Machine-learning estimates, not calculations

Calculations on lithium on the silicon site next to a missing oxygen atom in quartz (SiO2) [P3221] with ML-predicted HSE06 yield a neutral complex dissociation energy of 4.93 eV. With surrogate HSE06, we obtain for the nearest-neighbour pair of W substituting for Hf and one Si atom in place of a host Hf atom in HfO2 [Pca21] a binding energy of the -4 complex of -0.07 eV. With surrogate HSE06, we obtain for the interstitial Ag atom [+2] in AlN (wurtzite) a migration enthalpy of 1.05 eV. Calculations on Re at a site normally held by In next to one Ge atom in place of a host In atom in c-In2O3 with estimated HSE06 (remark: shallow levels aren't counted) yield a transition level below conduction band (+5/+4) of 1.61 eV. With estimated HSE06, we obtain for Te on O's site next to interstitial C in Hf0.5Zr0.5O2 in hafnia's polar orthorhombic form, with Hf and Zr in alternate (001) planes (remark: shallow levels aren't counted) a thermodynamic charge transition level (+6/+4) from the valence band of 1.28 eV. Calculations on the Al_Si-Cl_Si complex in diamond cubic Si [Fd-3m] with ML-predicted HSE06 yield a binding energy (positive if they attract) (Fermi level at the conduction band's bottom) of 1.33 eV. With surrogate HSE06, we obtain for W on Ga's site next to interstitial Li in beta-Ga2O3 [C2/m] a complex binding energy with E_F at mid-gap of -0.66 eV. Calculations on barium in place of one gallium atom next to substitutional niobium on the gallium sublattice in cubic GaSb with surrogate HSE06 yield a binding energy when E_F lies at mid-gap of 0.04 eV.